Surrogate-model predictions

{"compound": "Fd-3m ScNi2(111) covered by P6/mmm LaGa2(0001)", "method": "ML-predicted r2SCAN+rVV10", "work of separation [J m-2]": 3.4}
{"compound": "P42/mnm tantalum dioxide (100) covered by P6222 tantalum digermanide (10-11)", "method": "ML-predicted r2SCAN+rVV10", "work of separation [J m-2]": 1.5}
{"compound": "P63/mmc Ru(10-11) on Pm-3m LiTl(110)", "method": "ML-predicted r2SCAN+rVV10", "work of separation [J m-2]": 2.8}
{"compound": "chromium(110)/C-terminated Ti3AlC(001) stack", "method": "ML-predicted r2SCAN+rVV10", "remark": "this method has passed no lab check, and failed one on pairs that react", "work of separation [J m-2]": 3.6}
{"compound": "P21/c zirconia(11-1) covered by P2/c zinc tungstate (111)", "method": "ML-predicted r2SCAN+rVV10", "work of separation [J m-2]": 1.7}
{"compound": "P-62m palladium silicide (0001) covered by P6/mmm YGa2(0001)", "method": "ML-predicted r2SCAN+rVV10", "work of separation [J m-2]": 2.9}
{"compound": "Fm-3m zirconium nitride (100) covered by Pnma titanium monosilicide (210)", "method": "ML-predicted r2SCAN+rVV10", "work of separation [J m-2]": 1.7}
{"compound": "P21/c tricalcium tungstate (010) covered by Fd-3m zinc aluminate (110)", "method": "ML-predicted r2SCAN+rVV10", "work of separation [J m-2]": 1.9}
{"compound": "F-43m cadmium telluride (110) covered by P63/mmc vanadium aluminum carbide (10-10)", "method": "ML-predicted r2SCAN+rVV10", "remark": "this method failed a lab check: work of separation", "work of separation [J m-2]": 0.7}
{"compound": "P63mc magnesium telluride (11-20) covered by P63/mcm pentatitanium trisilicide (10-11)", "method": "ML-predicted r2SCAN+rVV10", "remark": "this method failed a lab check: work of separation", "work of separation [J m-2]": 1.4}
{"compound": "I4/m Hf5Te4(110) on Fm-3m Au(100)", "method": "ML-predicted r2SCAN+rVV10", "work of separation [J m-2]": 1.9}
{"compound": "Pnma yttrium scandate (001) covered by Pnma lanthanum rhodate (100)", "method": "ML-predicted r2SCAN+rVV10", "work of separation [J m-2]": 3.3}